# Estimates from a network trained on simulations for real and hypothetical materials

| Crystal | Symmetry | Case | Theory | Result |
|---|---|---|---|---|
| SrNi3Ge2Pd | I4/mcm | - | ML-r2SCAN | Debye-averaged speed of sound 2.55 km/s |
| NiZrO(AsO$_4$) | Cc, no. 9 | - | ML-r2SCAN+U | energetic preference for ferromagnetism over the lowest-lying alternative ordering -5 meV per magnetic atom |
| Ba$_6$CeYS$_{12}$ | F$\bar{4}$3m, no. 216 | - | ML-r2SCAN | energy separation to the next conduction band of the same spin 0.02 eV |
| cubic CoSi(110)/cubic Fe$_4$N(100) junction | - | - | ML-r2SCAN+rVV10 | closest atomic contact across the interface 2.19 Å |
| CaP$_2$N$_4$ | Cc, no. 9 | temp. 300 K | ML-r2SCAN | anharmonic phonon line width in % of frequency (heat-capacity-weighted average) 1.14 |
| Nb(110)–MnP-type PdSi(111) interface | - | - | ML-r2SCAN+rVV10 | interfacial distance 1.86 Å |
| cubic BaZrO$_3$(110)/orthorhombic InS(010) junction | - | - | ML-r2SCAN+rVV10 | closest atomic contact across the interface 2.09 Å |
| Ni$_3$Rh$_2$Pd$_2$As$_4$ | Pm, no. 6 | - | ML-r2SCAN | magnetization 0.029 T |